Estimated by a model fitted to DFT

formula  functional  remark  W_sep [J/m²]
Pm-3m YZn(110) on R-3m RbNdS2(0001)  ML-predicted r2SCAN+rVV10  this method failed a lab check: work of separation  0.26
cubic ScAl3(100) with a rhombohedral MoB2(10-11) overlayer  ML-predicted r2SCAN+rVV10  -  3.64